Machine-learning estimates (not calculations)

Within ML-r²SCAN, Hf in the Pd matrix (T = 600 K) is found to have a ΔG_seg (bulk → GB) of -0.02 eV.